Estimated by a model fitted to DFT

[ML-estimated r2SCAN+rVV10] tetragonal Pd4S(001)/orthorhombic BiVO4(010) interface (remark: this method failed a lab check: work of separation): work of separation = 1.27 J/m²
[ML-estimated r2SCAN+rVV10] cubic Ag2O(110)/monoclinic TiS3(10-1) interface: work of separation = 0.97 J/m²
[ML-estimated r2SCAN+rVV10] face-centered cubic Au(110)/rhombohedral RbNdO2(10-14) interface (remark: this method failed a lab check: work of separation): work of separation = 0.96 J/m²
[ML-estimated r2SCAN+rVV10] I4/mmm Sm2O2Te(102) on I4/mmm La2O2Te(102): work of separation = 1.47 J/m²
[ML-estimated r2SCAN+rVV10] Ir(111)/CuAl2-structured Mo2B(101) stack (remark: this method has passed no lab check, and failed one on pairs that react): work of separation = 5.18 J/m²
[ML-estimated r2SCAN+rVV10] cubic GaAs(100)/layered perovskite Ca3Ti2O7(100) interface: work of separation = 1.24 J/m²
[ML-estimated r2SCAN+rVV10] P212121 BaSiO3(001) on C2/m Ga2O3(100): work of separation = 1.1 J/m²
[ML-estimated r2SCAN+rVV10] orthorhombic Y3Ge4(001)/monoclinic Ga2Se3(010) interface (remark: this method failed a lab check: work of separation): work of separation = 1.63 J/m²
[ML-estimated r2SCAN+rVV10] hexagonal LaBr3(11-20)/cubic AlP(110) interface: work of separation = 0.44 J/m²
[ML-estimated r2SCAN+rVV10] cubic CoSi2(110)/B2 PrCd(111) interface: work of separation = 2.71 J/m²
[ML-estimated r2SCAN+rVV10] orthorhombic Ag2GeS3(010)/rhombohedral YI3(0001) interface: work of separation = 0.23 J/m²
[ML-estimated r2SCAN+rVV10] P-62m Pd2Ge(11-21) on P-3m1 Ag2F(01-11): work of separation = 1.66 J/m²
[ML-estimated r2SCAN+rVV10] monoclinic MoO2(010)/orthorhombic SrCaGe(001) interface (remark: this method failed a lab check: work of separation): work of separation = 1.52 J/m²
[ML-estimated r2SCAN+rVV10] orthorhombic perovskite BaTiO3(100)/rhombohedral LiCoO2(10-14) interface: work of separation = 2.61 J/m²
[ML-estimated r2SCAN+rVV10] cubic LaPt2(111)/cubic ZrO2(111) interface (remark: this method failed a lab check: work of separation): work of separation = 1.67 J/m²
[ML-estimated r2SCAN+rVV10] hexagonal Ta2GaC(0001)/tetragonal TiSb2(112) interface: work of separation = 3.67 J/m²